Estimates, from a fitted model

For each compound: ML-estimated static relative permittivity; ML-estimated shear modulus [GPa]
Ba2NdTaO6 | 38.9 59
Sm(LaO2)3 | 23.9 48.7
HfMgV2S8 (P2/c, #13) | 17.3 22.9
HoTaCu2O6 | 17.6 62
Pb0.5Cd0.5F2 | 17.2 25.7
Bi3Ge2NO11 | 26.8 29.4
DyH3 | 16.1 55
Te4Pr2WO14 (P-1, #2) | 19.9 30.8